According to ML-DFT (r2SCAN), Ta4NbGaFe3W3 in #139 has a shear modulus G of 97 GPa.
According to ML-DFT (r2SCAN), GaFe4Si3Pt24 in I41md has a shear modulus G of 76 GPa.